Estimates, from a fitted model

For each compound: ML-estimated high-frequency dielectric constant; ML-estimated characteristic Debye temperature [K]; ML-estimated ΔH_f [eV/atom]
monoclinic Hg4GeS6 (space group Cc, No. 9), 7.4 172 -0.29
Pb1.83Mg1.11Nb0.89O6.39, 5.2 347 -2.08
Pb1.83Ca0.29Nb1.71O6.39, 5.7 307 -2.34
hexagonal Al0.64In0.065C0.065Ga0.23N (space group P63mc, No. 186), 4.4 721 -1.20
La3(BO3)Se3, 5.7 263 -2.79
orthorhombic GeHg3I2 (space group Fddd, No. 70), 7.9 108 -0.23
TbTiO3, 4.4 468 -3.58
BaCu2Te0.6SnS3.4, 6.8 249 -0.90